These calculated values have been blurred a little, so none is exact.

Based on approximate HSE06, the metastable (4+/3+) transition level above the valence band for S_O-Liᵢ in monoclinic gallium oxide is estimated at about 0.4 eV.
Approximate HSE06 puts the E_b (E_F at the VBM, positive if bound) for Al_Ga-V_Ga in GaN (gallium nitride) at -0.08 eV.
What does approximate r2SCAN give for the grain boundary segregation energy for the lowest-energy site of I solute in Pt at 450 K? about -1.1 eV.
The short answer is that the approximate r2SCAN energy barrier for three-dimensional migration for diffusion of interstitial sodium in bixbyite yttrium oxide (singly positive) is 1.0 eV.
[approximate HSE06] The E_b (neutral defects, positive if bound) for As_Te-V_Cd in CdTe (cadmium telluride) (remark: the host may rearrange around As_Te–v_Cd(0); As_Te–v_Cd can rearrange into a lower defect) is about 0.83 eV.
The approximate r2SCAN ΔG_seg at grain boundaries for Sn solute in Rh at 400 K is -0.49 eV.
Approximate r2SCAN segregation energy E_seg from the GaN interior for Se in place of N at the interface of In0.25Ga0.75N on GaN(0001) (2.85×10¹⁴ per cm²): -0.5 eV.
